{"formula": "In2Ga3O6N", "sg": "Cm", "case": "In self-interstitial (In(i))", "xc": "ML-DFT-HSE06", "remark": "further charges may be stable", "transition level ε(0/-1) measured from the VBM [eV]": 3.03}